Formula & Space group & Theory & Estimated energy band gap [eV] \\
\hline
SnAl2O4 & Pc & an ML model of an optimally tuned hybrid with spin-orbit coupling & 5.25 \\
monoclinic C$_{2}$H$_{7}$NS & Cc & ML-HSE06 & 4.77 \\